Estimated by a model fitted to DFT

Task: estimate the ML-HSE result for a nearest-neighbor W_Hf–V_Hf pair in ferroelectric orthorhombic hafnium oxide (remark: shallow levels aren't counted).
Answer: transition level (-5/-8) below Ec 0.46 eV